To the reader: each result here is what a machine-learned model estimates the named functional would give, not a calculation or measurement. Some random noise has been added.

With ML-predicted r2SCAN+rVV10, the interfacial work of separation (both surfaces relaxed, impurity retained by the one that binds it more strongly) for orthorhombic perovskite-type NaTaO3(120) covered first with 6.2e14 H atoms per square centimetre and then with Pt(001) (remark: this method failed a lab check: a work of adhesion's change between two substrates) is 0.8 J/m².
In the case of an interface holding 6.1 atoms/nm² of S between Cr(110) and Pb-ended tetragonal perovskite-type PbTiO3(100) (remark: not checked against measurements), the interfacial work of separation from ML-predicted r2SCAN is 0.3 J/m².
The ML-predicted r2SCAN+rVV10 prediction for the work of separation of In(101) bonded to TaN(110) (rock salt structure) with 6.4e14 atoms/cm² of B in between (remark: this method has passed no lab check, and failed one on pairs that react) is 1.6 J/m2.
The ML-predicted r2SCAN+rVV10 result for the interfacial work of separation (both surfaces relaxed, impurity retained by the one that binds it more strongly) of the Nb(110)/Si-ended X1 oxyorthosilicate-type La2SiO5(010) interface after the addition of 3.2 atoms/nm² of Cl (remark: this method failed a lab check: a work of adhesion's change between two substrates) is 0.6 J/m².
The table lists the ML-predicted r2SCAN work of separation (relaxed, with the impurity staying on whichever surface gives the lower energy) for the interface between Al(111) and fluorite-type SrF2(110) containing H at a dose of 2.8e14 cm^-2 (remark: not checked against measurements) as 0.5 J/m2.
Modelling the Mo(110)/Sr-ended SrZrO3(101) (orthorhombic perovskite structure) junction incorporating Cl at an areal density of 10.4 nm^-2 (remark: this method failed a lab check: a work of adhesion's change between two substrates) with ML-predicted r2SCAN+rVV10, one finds that the relaxed work of adhesion is 0.78 J/m².
Note that the ML-predicted r2SCAN+rVV10 relaxed work of adhesion for the interface between CoAl(110) and rutile-type TiO2(101) containing H at an areal density of 5.0 nm^-2 (remark: this method failed a lab check: a work of adhesion's change between two substrates) is about 1.29 J/m².
Modelling Cu2O(111) (cuprite structure) coated with CuAu(101), with 0.38 ML of O at the boundary (remark: this method failed a lab check: a work of adhesion's change between two substrates) with ML-predicted r2SCAN+rVV10, one finds that the relaxed work of separation (cost per unit area of detaching the film, with the impurity on the more favourable face) is 1.27 J/m².
For the relaxed separation energy per unit area of the Sn(100)/KCl(001) (rock salt structure) interface with 6.9e14 O atoms per square centimetre (remark: not checked against measurements), ML-predicted r2SCAN yields 0.0 J/m².
The value we adopt for the ML-predicted r2SCAN work of separation (relaxed, with the impurity staying on whichever surface gives the lower energy) of Re(0001) on monoclinic tungsten trioxide-type WO3(010) with 9.9 atoms of H per square nanometre trapped beneath the film (remark: not checked against measurements) is 0.4 J/m².
System: Sn(100) on VN(001) (rock salt structure) with a sheet density of 8.0e14 F atoms per cm² trapped beneath the film (remark: not checked against measurements); functional: ML-predicted r2SCAN; relaxed separation work (lower of the values for leaving the impurity on the film or on the substrate): about 0.7 J/m2.
Checked the ML-predicted r2SCAN+rVV10 interfacial work of separation (both surfaces relaxed, impurity retained by the one that binds it more strongly) for Pt(111) on baddeleyite-type HfO2(001) with C at 0.93 monolayer coverage between them (remark: this method failed a lab check: a work of adhesion's change between two substrates) and got about 1.2 J/m2.
According to ML-predicted r2SCAN+rVV10, the separation energy per unit area (after relaxation, impurity kept on the side that minimizes the energy) for an overlayer of TiN(001) on fluorite-type CaF2(110) with S impurities at 9.6e14 cm⁻² at the buried interface (remark: this method failed a lab check: a work of adhesion's change between two substrates) equals 0.3 J/m2.
Note on Ba(110) bonded to Zr-ended ZrB2(0001) (aluminium diboride structure) with 7.7 atoms of F per square nanometre in between (remark: this method has passed no lab check, and failed one on pairs that react): film-substrate work of separation (including relaxation, with the impurity remaining on the surface where it is more stable) with ML-predicted r2SCAN+rVV10 is about 1.3 J/m².
Our ML-predicted r2SCAN+rVV10 estimate of the impurity-modified work of separation for Os(0001) on Nb2O5(111) (B-type pentoxide structure) with P impurities at 7.9e14 cm⁻² trapped beneath the film (remark: this method failed a lab check: a work of adhesion's change between two substrates) is 0.5 J/m².
System: the interface between Ta(110) and rhombohedral trifluoride-type AlF3(01-12) containing 8.3e14 H atoms per square centimetre (remark: this method failed a lab check: a work of adhesion's change between two substrates); functional: ML-predicted r2SCAN+rVV10; film-substrate work of separation (including relaxation, with the impurity remaining on the surface where it is more stable): 0.8 J/m2.
System: the NiAl(110)-on-WB(110) (α-MoB structure) interface carrying 1.1e15 O atoms per square centimetre (remark: not checked against measurements); functional: ML-predicted r2SCAN; work of adhesion (energy per area to part the interface into relaxed surfaces, leaving the impurity where the energy is lower): 0.1 J/m².
For a system consisting of W(110) deposited over 2.3e14 atoms/cm² of F on matlockite-type LaOBr(001) (remark: not checked against measurements), the ML-predicted r2SCAN work of separation after relaxation is about 0.26 J/m².
